compound	symmetry	method	remark	predicted VBM–CBM gap [eV]
SrGeSnO₅	Pna2₁, #33	ML-HSE	-	4.3
C20H14BN	P21	ML-HSE	-	2.8
MgCaO₂	P4/nmm, #129	ML-HSE	-	5.4
ReK₃H₈	I4̄2m, #121	ML-HSE	-	3.6
PAt	P6̄, #174	ML-HSE06+D3	-	1.3
AlCdAgS₃	Cm, #8	ML-DD-r2SCANH with spin-orbit coupling	-	2.5
PtGe₂Si₂₁O₄₈	C2, #5	ML-HSE	-	3.2
Sc2Sb4Se9	P-3c1	ML-HSE06+D3	-	1.0
Ba₂OAtF	C2/m, #12	ML-G0W0 with spin-orbit coupling	-	4.7
YNaSi₂O₆	C2/c, #15	ML-HSE	-	6.8
HfCuRbSe₃	Cmcm, #63	ML-HSE	-	1.2
GaIn₄Ho₂SrTe₁₁	I4̄m2, #119	ML-HSE	4f levels left out	0.0